Compound; Space group; Functional; Mean sound speed [km/s]
Co-Ir-Mg compound Co2Ir3Mg2; R-3m; ML-DFT-r2SCAN; 2.78
La6Si2Ir2Au3; R-3; ML-DFT-r2SCAN; 1.73
Ba-Pd-Zn compound Ba2Pd2Zn; Immm; ML-DFT-r2SCAN; 1.67
zirconium palladium silicide (Zr4PdSi); P4/mcc; ML-DFT-r2SCAN; 2.98
Mn9Cr3Cu2Pd14Au6; Cmmm; ML-DFT-r2SCAN; 2.55
Rh3IrZn4; P4/mmm; ML-DFT-r2SCAN; 2.99
yttrium titanium iridium oxide (YTiIrO6); P-1; ML-DFT-r2SCAN; 3.63
Hf2Zr2GeSe5; P-3m1; ML-r²SCAN+rVV10; 2.45